# Surrogate-model predictions for real and hypothetical materials (not calculations)

an ML model of the study of a defect (r2SCAN, against HSE06's band edges) run on Rh2Ge3Te3 (R-3), point defect Cu_i (remark: further charges may be stable) finished: ΔE_f of the defect at midgap under optimal growth conditions for its formation = 1.18 eV
ML-r2SCAN+rVV10 with HSE06 band edges run on rock-salt MgO(100)/zircon-type CaCrO4(110) heterostructure finished: valence band step from the substrate to the film = 1.84 eV
ML-HSE06 with spin–orbit coupling run on GaSb/In0.0625Ga0.9375Sb on InP0.5625Sb0.4375(001) (remark: this method failed a lab check) finished: valence band step from the second layer to the first layer = 0.01 eV
ML-DFT (r2SCAN) run on Sn2HgZnP4 (I-4) finished: predicted electronic band gap = 0.54 eV
ML-r2SCAN+rVV10 with HSE06 band edges run on Sn(100) on a GeO2(110) (rutile structure) substrate finished: Φ_Bn = 0.53 eV
ML-HSE06 with spin–orbit coupling run on Si1−xGex (x = 0.1875)/Si0.6875Ge0.1875Sn0.125 heterostructure on a (001) Si0.5Ge0.5 substrate (remark: this method failed a lab check) finished: valence band step from the second layer to the first layer = -0.30 eV
ML-r2SCAN with HSE06 band edges run on Cd2Ge2AsP3 (C2), point defect Sb_Ge, in the growth that favours it most (remark: further charges may be stable) finished: formation energy with the Fermi level at midgap = 1.00 eV
ML-DFT (r2SCAN) run on Zr3Hf4ScO8 (R-3m) finished: incompressibility = 207 GPa
ML-r2SCAN with HSE06 band edges run on InGaP2(001) with a TaS2 overlayer (remark: this method failed a lab check) finished: Φ_Bn = 0.88 eV
ML-r2SCAN+rVV10 with HSE06 band edges run on CdAg4Ge2S7 (Cc), point defect Sr_Ag, in the growth that favours it most (remark: further charges may be stable) finished: formation energy with the Fermi level at midgap = 0.89 eV
ML-DFT (r2SCAN) run on Ni3Sc deposited on a-Al2O3 (remark: a learned potential made the glass) finished: unrelaxed W_sep = 2.64 J/m2
ML-r2SCAN+rVV10 with HSE06 band edges run on cubic SiGe(110) contacted by rutile IrO2(110) (remark: this method failed a lab check) finished: Φ_Bn = 0.76 eV
ML-r2SCAN+rVV10 run on In6La5Ca5 (P2_1/m) finished: incompressibility = 38.8 GPa
ML-DD-RSH-CAM run on BaTe3 (P-42_1m), point defect F_Te (remark: further charges may be stable) finished: charge-state transition level (+/0) referenced to the VBM = 0.50 eV
ML-HSE06 with spin–orbit coupling run on InxGa1−xAs (x = 0.875)/InxGa1−xSb (x = 0.1875) heterostructure on a (001) GaSb substrate (remark: this method failed a lab check) finished: conduction band step from the first layer to the second layer = 0.80 eV
ML-DFT (r2SCAN) run on Pt2Sb (P3_121) finished: incompressibility = 165 GPa
ML-r2SCAN+rVV10 run on In0.8Ga0.13Zn0.07O1.465 glass (remark: a learned potential made the glass) finished: mass density ρ_m = 6.65 g/cm3
ML-HSE06 with spin–orbit coupling run on MgTe/InSb heterostructure on a (001) CdSe0.125Te0.875 substrate (remark: this method failed a lab check) finished: conduction band step from the first layer to the second layer = -1.32 eV
ML-r2SCAN with HSE06 band edges run on Si2OP2 (I4/mmm), point defect P_i, in the growth that favours it most (remark: further charges may be stable) finished: formation energy with the Fermi level at midgap = 2.44 eV
ML-r2SCAN+rVV10 run on ZnCa3Po4 (P-43m) (remark: without LO-TO splitting) finished: highest-frequency Γ mode without LO–TO splitting = 194 cm-1
ML-hybrid DFT (HSE06) run on NbV9O25 (P6_3/mmc), (0001) facet, from the bulk band edges finished: ionization potential = 9.44 eV
ML-DFT (r2SCAN) run on YPdZnGe2 (I-4m2) finished: predicted electronic band gap = 0.00 eV
ML-hybrid DFT (HSE06) run on Au2SrGeTe2S2 (C2) finished: predicted electronic band gap = 1.14 eV
ML-DFT (r2SCAN) run on La2CaO4 (Pnma), point defect Va_Ca⁰, Ca-rich finished: E_form = 7.95 eV
ML-DFT (r2SCAN) run on a-SiO2/a-HfO2 interface with Be–Nb oxide interlayer (cation ratio 50:50) (remark: a learned potential made the glass; this method failed a lab check; the HfO2 is largely crystalline) finished: shift in threshold voltage = -0.029 V
ML-DFT (r2SCAN) run on Mg2HgO3 (R-3m), (0001) facet, from the bulk band edges finished: ionization potential = 5.34 eV
ML-HSE06 with spin–orbit coupling run on GaAs1−xSbx (x = 0.625)/MgSe1−xTex (x = 0.0625) heterostructure on a (001) MgSe substrate (remark: this method failed a lab check) finished: conduction band step from the first layer to the second layer = 0.43 eV
ML-r2SCAN with HSE06's shift run on amorphous N73Al27 oxynitride with 29% N (remark: a learned potential made the glass; this method failed a lab check) finished: predicted E_g (Tauc) = 4.36 eV
ML-r2SCAN+rVV10 run on CdSF (Pmmn), (011) facet finished: surface energy per unit area = 0.44 J/m2
an ML model of a learned potential run on Se63As20Ga9Ge8 glass finished: ρ_mass = 4.27 g/cm3
ML-r2SCAN with HSE06 band edges run on Nb3In on Si(110) (remark: this method failed a lab check) finished: Φ_Bn = 0.34 eV
ML-r2SCAN+U run on MgNiTa2O8 (P-1) finished: shear modulus = 87 GPa